Machine-learning estimates, not calculations

CdZnTe<sub>2</sub> (112) (P-4m2) [zincblende (110)] on KCl (110) (Fm-3m) was studied in ML-estimated r²SCAN+rVV10, where its work of separation (WoS) equals 0.49 J/m2.
Within ML-estimated r²SCAN+rVV10, PdTe<sub>2</sub> (0001) (P-3m1) on Ta<sub>2</sub>Se<sub>3</sub> (10-1) (P2<sub>1</sub>/m) is found to have a work of separation (WoS) of 0.41 J/m2.
Ta<sub>2</sub>B (211) (I4/mcm) on BaNb<sub>4</sub>O<sub>6</sub> (001) (P4/mmm) was studied in ML-estimated r²SCAN+rVV10, where its work of separation (WoS) equals 2.22 J/m2.
Within ML-estimated r²SCAN+rVV10, As<sub>2</sub>O<sub>5</sub> (100) (P2<sub>1</sub>2<sub>1</sub>2<sub>1</sub>) on Ba<sub>2</sub>In<sub>2</sub>O<sub>5</sub> (100) (Ima2) is found to have a work of separation (WoS) of 2.74 J/m2.
Hf<sub>2</sub>S (0001) (P6<sub>3</sub>/mmc) on Ti<sub>3</sub>Al (0001) (P6<sub>3</sub>/mmc) was studied in ML-estimated r²SCAN+rVV10, where its work of separation (WoS) equals 3.96 J/m2.
Se (10-10) (P3<sub>1</sub>21) on CsS (010) (Immm) was studied in ML-estimated r²SCAN+rVV10, where its work of separation (WoS) equals 0.34 J/m2.
Ti (10-10) (P6<sub>3</sub>/mmc) on ScVO<sub>4</sub> (110) (I4<sub>1</sub>/amd) was studied in ML-estimated r²SCAN+rVV10 (remark: this method failed a lab check: work of separation), where its work of separation (WoS) equals 4.01 J/m2.
Nb<sub>3</sub>Au (110) (Pm-3n) on HfO<sub>2</sub> (100) (P4<sub>2</sub>/nmc) was studied in ML-estimated r²SCAN+rVV10 (remark: this method failed a lab check: work of separation), where its work of separation (WoS) equals 2.73 J/m2.